Machine-learning estimates for known or invented materials (not first-principles results):

According to ML-r2SCAN, orthorhombic Ta5Gd6La9O35 in C2221, No. 20 has a hole density of states mass of 4.1 m_e.
At the ML-r2SCAN+rVV10 level, Au(111) bonded to LiNbO3(11−20) (lithium niobate structure) (remark: this method failed a lab check) shows a work of adhesion (at most twice the metal's surface energy) of 0.60 J/m².
According to ML-r2SCAN, Ti9Nb3V2In8Co4 in R3m has a states at Fermi level with spin-orbit coupling of 0.392 per eV per atom.
At the ML-r2SCAN+rVV10 level, Tl3OCl in P63/mmc shows an electron mass (in the ab plane) of 0.33 m_e.
According to ML-r2SCAN, triclinic Al2BaSiS6 in P1, No. 1 (300 K) has a frequency below which heat is carried (90%) of 249 cm-1.
According to ML-r2SCAN+U, Cs2K4Mn3O9 in Pc has a distance to the next valence band of its spin of 0.003 eV.
According to ML-r2SCAN with HSE06 band edges, Cl on O's site in AgAlSeO in Cc (in the growth that favours it most) (remark: further charges may be stable) has a formation energy with Fermi level at valence band top (charge -1) of 5.22 eV.
According to ML-r2SCAN+U and HSE06, orthorhombic Mo2La5O12 in Pmn21, No. 31 has a largest longitudinal e of 0.25 C/m².